MgCu2-type NdPt2(110) deposited on kesterite-type Cu2ZnSnS4(100); ML-r²SCAN+rVV10 (remark: this method failed a lab check); work of separation: 2.39 J/m²
Pm-3m YB6(111) on Im-3m Fe(110); ML-r²SCAN+rVV10 (remark: this method failed a lab check); work of separation: 3.46 J/m²
P63/mmc MnAs(10-10) on P63/mmc Sc2O2S(0001); ML-r²SCAN+rVV10 (remark: this method failed a lab check); work of separation: 0.39 J/m²
cubic Ca(110) deposited on orthorhombic IrSi(010); ML-r²SCAN+rVV10 (remark: this method failed a lab check); work of separation: 2.85 J/m²
polar orthorhombic ZrO2(100) deposited on cubic SrTiO3(100); ML-r²SCAN+rVV10 (remark: this method failed a lab check); work of separation: 2.10 J/m²
Pu2C3-type Y2C3(110) deposited on trigonal Si3N4(10-10); ML-r²SCAN+rVV10 (remark: this method failed a lab check); work of separation: 3.11 J/m²
trigonal MgI2(01-11) deposited on cubic Rb2Se(111); ML-r²SCAN+rVV10 (remark: this method failed a lab check); work of separation: 0.18 J/m²
α-SrTa2O6(101) deposited on orthorhombic GeAsSe(001), fit 2; ML-r²SCAN+rVV10 (remark: this method failed a lab check); work of separation: 0.38 J/m²
cubic GaP(110) deposited on cubic RuAl(110); ML-r²SCAN+rVV10 (remark: this method failed a lab check); work of separation: 2.94 J/m²
R-3 CaPtF6(11-20) on Pm-3m FeRh(110); ML-r²SCAN+rVV10 (remark: this method failed a lab check); work of separation: 2.06 J/m²
orthorhombic Si2N2O(100) deposited on monoclinic Ta2Se3(10-1); ML-r²SCAN+rVV10 (remark: this method failed a lab check); work of separation: 1.16 J/m²
cubic BaZrO3(100) deposited on cubic ScN(100); ML-r²SCAN+rVV10 (remark: this method failed a lab check); work of separation: 1.66 J/m²
cubic KBr(100) deposited on orthorhombic Sb2S3(100); ML-r²SCAN+rVV10 (remark: this method failed a lab check); work of separation: 0.17 J/m²
Fm-3m TiN(100) on R-3 La4Ti3O12(0001); ML-r²SCAN+rVV10 (remark: this method failed a lab check); work of separation: 1.06 J/m²
Fm-3m Cu(100) on Fm-3m CdF2(111); ML-r²SCAN+rVV10 (remark: this method failed a lab check); work of separation: 0.86 J/m²
monoclinic MgWO4(010) deposited on cubic TiC(100); ML-r²SCAN+rVV10 (remark: this method failed a lab check); work of separation: 0.95 J/m²
cubic SrTiO3(100) deposited on orthorhombic Rb2S3(100); ML-r²SCAN+rVV10 (remark: this method failed a lab check); work of separation: 0.61 J/m²
Cmcm MgTi2O5(110) on Fm-3m MgSe(100); ML-r²SCAN+rVV10 (remark: this method failed a lab check); work of separation: 0.68 J/m²
rhombohedral Ni3C(01-12) deposited on cubic AgSbF6(110); ML-r²SCAN+rVV10 (remark: this method failed a lab check); work of separation: 1.54 J/m²
wolframite-type ZnWO4(010) deposited on trirutile-type Bi2MgO6(100); ML-r²SCAN+rVV10 (remark: this method failed a lab check); work of separation: 0.86 J/m²
P63/mmc Co(0001) on F-43m ZnTe(111)A, fit 2; ML-r²SCAN+rVV10 (remark: this method failed a lab check); work of separation: 1.50 J/m²
cubic Lu2Ti2O7(110) deposited on orthorhombic BiInO3(110), fit 2; ML-r²SCAN+rVV10 (remark: this method failed a lab check); work of separation: 1.29 J/m²
I4/mcm TiSb2(101) on Cmc21 MoP2(111); ML-r²SCAN+rVV10 (remark: this method failed a lab check); work of separation: 1.89 J/m²
tetragonal Ga2AsP(001) [zincblende (100)] deposited on tetragonal LaCuOS(101); ML-r²SCAN+rVV10 (remark: this method failed a lab check); work of separation: 1.05 J/m²
I4/mmm TiAl3(112) on Fm-3m PbSe(100); ML-r²SCAN+rVV10 (remark: this method failed a lab check); work of separation: 1.20 J/m²
orthorhombic Sr2PdO3(001) deposited on trigonal Hf2N2S(01-11); ML-r²SCAN+rVV10 (remark: this method failed a lab check); work of separation: 1.04 J/m²
rhombohedral PdCoO2(0001) deposited on body-centered cubic Ta(110); ML-r²SCAN+rVV10 (remark: this method failed a lab check); work of separation: 6.33 J/m²
Pm-3m FeNi3(111) on P-3m1 CaO2H2(0001); ML-r²SCAN+rVV10 (remark: this method failed a lab check); work of separation: 0.49 J/m²
orthorhombic ZnCl2(100) deposited on cubic BeSe(110); ML-r²SCAN+rVV10 (remark: this method failed a lab check); work of separation: 0.63 J/m²
P-3m1 Ta2C(0001) on P-43m Cu3NbSe4(110); ML-r²SCAN+rVV10 (remark: this method failed a lab check); work of separation: 2.64 J/m²
tetragonal Ta5Si3(211) deposited on rhombohedral Te4O9(0001); ML-r²SCAN+rVV10 (remark: this method failed a lab check); work of separation: 3.20 J/m²
Pm-3m Sr3SnO(100) on Ia-3 In2O3(100); ML-r²SCAN+rVV10 (remark: this method failed a lab check); work of separation: 2.68 J/m²